Machine-learning estimates for materials that may not exist:

When the (111) facet of La2AgGa intermetallic [Fm-3m, No. 225] is calculated with an ML model of the study of adsorption in HSE06 (starting from r²SCAN's structures), the H adsorption energy (HSE06) is -0.70 eV.